Learned estimates of DFT results (not simulated directly)

## orthorhombic Na2TaMn2SbO8 [Cmc21]
ML-r²SCAN results
largest energy harvesting figure of merit e31,f²/ε: 2.99 GPa